Estimates for ideal, clean interfaces

We ran estimated r2SCAN+rVV10 on the Al (111)/CdSiAs$_{2}$ (110) interface (remark: this method failed a lab check: work of separation) and found that its interfacial work of separation is 0.95 J/m^2.